Machine-learning estimates, not calculations

ML-r²SCAN+rVV10 gives a ZnO(0001)B (P6_3mc)/HfO2(111) (Fm-3m) stack a work of separation of 1.95 J/m².
ML-r²SCAN+rVV10 predicts that P42/mnm RuO2(101) on P-3m1 CaZn2As2(0001) (remark: this method failed a lab check: work of separation) has a work of separation of 0.81 J/m².
ML-r²SCAN+rVV10 gives a MoC(10-10) (P-6m2)/CuAl(001) (C2/m) stack a work of separation of 3.71 J/m².
ML-r²SCAN+rVV10 predicts that an InGaO3(11-20) (P6_3/mmc)/BaTiO3(11-20) (R3m) stack has a work of separation of 1.45 J/m².
ML-r²SCAN+rVV10 predicts that P3221 SiO2(10-10) on P63/mmc Na3Sb(10-10) has a work of separation of 1.35 J/m².
ML-r²SCAN+rVV10 gives a TbAs(100) (Fm-3m)/BaAg5(0001) (P6/mmm) stack a work of separation of 1.39 J/m².
ML-r²SCAN+rVV10 gives I4/mmm TiAl3(112) on P21/c LaTaO4(100) (remark: this method failed a lab check: work of separation) a work of separation of 1 J/m².
ML-r²SCAN+rVV10 gives a CuAu(110) (P4/mmm)/PtSb(10-11) (P6_3/mmc) stack a work of separation of 2.24 J/m².
ML-r²SCAN+rVV10 gives Mo(110)/BaO-terminated cubic perovskite-structured BaZrO3(001) (remark: this method failed a lab check: a work of adhesion's change between two substrates) a work of separation of 0.86 J/m².
ML-r²SCAN+rVV10 gives Fm-3m TiC(100) on P63/mmc Tc(0001) a work of separation of 3.86 J/m².
ML-r²SCAN+rVV10 predicts that a PtSn(10-11) (P6_3/mmc)/W(100) (Im-3m) stack has a work of separation of 4.35 J/m².
ML-r²SCAN+rVV10 predicts that a FeB(210) (Pnma)/Y2C3(100) (I-43d) stack has a work of separation of 2.36 J/m².
ML-r²SCAN+rVV10 gives I4/m Nb4N5(001) on P-3m1 Ni2In3(01-11) a work of separation of 1.89 J/m².
ML-r²SCAN+rVV10 gives a BaMg2Sb2(0001) (P-3m1)/Na2S(111) (Fm-3m) stack a work of separation of 1.03 J/m².
ML-r²SCAN+rVV10 gives a TaSi2(0001) (P6_422)/LaGa2(0001) (P6/mmm) stack a work of separation of 2.76 J/m².
ML-r²SCAN+rVV10 predicts that a NbIr(101) (P4/mmm)/MnPt(101) (P4/mmm) stack has a work of separation of 4.4 J/m².